Rough figures, taken from calculations and perturbed at random

1. polar orthorhombic hafnia (space group #29), nitrogen-lanthanum pair (NO–LaHf): approximate HSE06 hybrid DFT binding energy (positive if they attract) (La_Hf(-1) + N_O(+2) → La_Hf–N_O(+1)) 0.56 eV
2. zinc-blende indium phosphide, phosphorus-nitrogen pair (PIn–NP): approximate HSE06 hybrid DFT binding energy (positive if they attract) (N_P(0) + P_In(0) → N_P–P_In(0)) 0.13 eV
3. zinc-blende gallium arsenide, vacancy-sulfur pair (VAs–SAs): approximate HSE06 hybrid DFT (remark: the host may rearrange around S_As–v_As(0); S_As–v_As can rearrange into a lower defect; v_As can rearrange into a lower defect) binding energy (positive if they attract) (S_As(+1) + v_As(-1) → S_As–v_As(0)) 0.61 eV
4. alpha-quartz SiO2 (space group P3221), P on Si's site next to S on O's site: approximate HSE06 hybrid DFT binding energy (positive if they attract) (Fermi level at mid-gap) 0.54 eV